Please note that all values here are machine-learned estimates of the indicated method's results, not actual calculations or measurements. Some random noise has been added.

Question: For the nearest-neighbour pair of Re substituting for Te and the Cr adatom in monolayer MoTe2, what is the defect binding energy (pair and separate parts all uncharged, positive means bound) in estimated HSE06? Answer: about 1.3 eV.
Applied to the Ru_Ge substitutional defect adjacent to a substitutional Li atom in Ge (Fd-3m), estimated HSE06 gives the pair binding energy (energy of the isolated neutral defects minus that of the neutral pair) as 1.4 eV.
Within estimated HSE06, the neutral binding energy (referenced to the two isolated neutral defects, positive if pairing is favoured) for an interstitial Mo atom as a nearest neighbour of interstitial W in hafnon, HfSiO4 comes to about 1.7 eV.
Estimated r2SCAN predicts the separation energy per unit area (after relaxation, impurity kept on the side that minimizes the energy) for the Rh(111)/rutile-type TiO2(110) stack with 1.0e15 Cl atoms per square centimetre between the layers (remark: not checked against measurements) to be about 0.07 J/m2.
Estimated HSE06 neutral-state binding energy for interstitial F in the first coordination shell of a single vanadium interstitial in zinc-blende GaP: about 1.83 eV.
Using estimated r2SCAN, we find that the relaxed adhesion energy (work per area to split the interface, minimized over which surface keeps the impurity) for Bi(0001) bonded to ZrO2(001) (baddeleyite structure) with 1.0e15 B atoms per square centimetre in between (remark: not checked against measurements) is about 0.1 J/m2.
Evaluating the interstitial binding energy (relative to the existing neutral cluster and a distant neutral interstitial, positive if bound) for Ge (Fd-3m) containing one Ru atom in an interstitial position attached to the vacancy-centred Ga3V cluster with estimated HSE06 gives 3.0 eV.
Our estimated HSE06 estimate of the pairing energy (isolated neutral defects minus neutral pair, positive if bound) for the nearest-neighbour pair of As at a site normally held by Y and a single S interstitial in Y2O3 is about 4.7 eV.
Our estimated HSE06 estimate of the vacancy-dopant cluster binding energy (amount by which the neutral cluster lies below all its isolated neutral parts) for a dopant-vacancy complex of composition Al3GaV in Si is 4.3 eV.
Applied to the complex formed when an interstitial Zn atom joins a vacancy with two Bi on neighbouring lattice sites in silicon, estimated HSE06 gives the interstitial trapping energy (energy before capture minus energy after, neutral charge states throughout) as 3.61 eV.
For Nb(110) deposited over a sheet density of 6.4e14 C atoms per cm² on La2O3(0001) (A-type sesquioxide structure) (remark: not checked against measurements), the estimated r2SCAN relaxed work of separation (cost per unit area of detaching the film, with the impurity on the more favourable face) is 1.0 J/m2.
In the case of the vacancy-centred Sb3BeV cluster in Si, the overall cluster binding energy (all species neutral, positive when more stable than the fully separated parts) from estimated HSE06 is 6.45 eV.
